Estimated by a model fitted to DFT

ML-estimated r2SCAN+rVV10 gives ZrCoBi(110) on ScPdSb(100) a work of separation of 1.75 J/m². ML-estimated r2SCAN+rVV10 gives LaRh2(111) on LaZn5(0001) a work of separation of 2.96 J/m². ML-estimated r2SCAN+rVV10 gives Pm-3m LaCd(110) on Ia-3 Pr2O3(100) (remark: this method failed a lab check: work of separation) a work of separation of 1.52 J/m². ML-estimated r2SCAN+rVV10 predicts that Ho(0001) on Hf3AlN(001) has a work of separation of 2.85 J/m². ML-estimated r2SCAN+rVV10 predicts that RuAl(100) on CaMg2Sb2(10-11) (remark: this method failed a lab check: work of separation) has a work of separation of 2.55 J/m². ML-estimated r2SCAN+rVV10 gives Pm-3m TbHg(110) on Pna21 ZnGeN2(010) (remark: this method failed a lab check: work of separation) a work of separation of 2.48 J/m². ML-estimated r2SCAN+rVV10 gives CuS2(110) on Al(100) a work of separation of 2.14 J/m². ML-estimated r2SCAN+rVV10 gives Ni3B(010) on Hf2S(0001) a work of separation of 5.21 J/m². ML-estimated r2SCAN+rVV10 predicts that Rb2Se3(010) on RbLaO2(10-14) has a work of separation of 0.5 J/m². ML-estimated r2SCAN+rVV10 predicts that Pm-3m PdCu3(100) on P-3m1 Ag2BaS2(0001) (remark: this method failed a lab check: work of separation) has a work of separation of 1.56 J/m². ML-estimated r2SCAN+rVV10 predicts that ScGe(001) on CrB4(101) has a work of separation of 2.48 J/m². ML-estimated r2SCAN+rVV10 predicts that Ta(111) on ThP(100) has a work of separation of 2.75 J/m². ML-estimated r2SCAN+rVV10 gives fcc Co(110) on AlTaO4(010) (remark: this method failed a lab check: work of separation) a work of separation of 1.44 J/m². ML-estimated r2SCAN+rVV10 gives FeNi3(111) on YB6(111) a work of separation of 3.12 J/m². ML-estimated r2SCAN+rVV10 predicts that the Cd(0001)/rutile-structured SiO2(100) interface (remark: this method failed a lab check: a work of adhesion's change between two substrates) has a work of separation of 0.35 J/m². ML-estimated r2SCAN+rVV10 predicts that hexagonal Co(10-11) on Sr4P2O(101) (remark: this method failed a lab check: work of separation) has a work of separation of 1.84 J/m². ML-estimated r2SCAN+rVV10 gives TiB2(0001) on CaPtF6(01-12) (remark: this method failed a lab check: work of separation) a work of separation of 6.44 J/m². ML-estimated r2SCAN+rVV10 predicts that TaIrTe4(001) on RbN3(100) (remark: this method failed a lab check: work of separation) has a work of separation of 0.26 J/m². ML-estimated r2SCAN+rVV10 predicts that ZrTe5(021) on NbB2(0001) has a work of separation of 2.41 J/m². ML-estimated r2SCAN+rVV10 gives Ni3N(0001) on HfB12(111) a work of separation of 5.5 J/m². ML-estimated r2SCAN+rVV10 predicts that I4/mcm RbN3(001) on P-3m1 MgCl2(0001) has a work of separation of 0.17 J/m². ML-estimated r2SCAN+rVV10 gives Cr(110) on TaMoN(001) a work of separation of 2.83 J/m². ML-estimated r2SCAN+rVV10 gives Tm2O2S(0001) on SnS2(0001) a work of separation of 0.48 J/m². ML-estimated r2SCAN+rVV10 gives MgBr2(0001) on Ga2Se3(010) a work of separation of 0.16 J/m².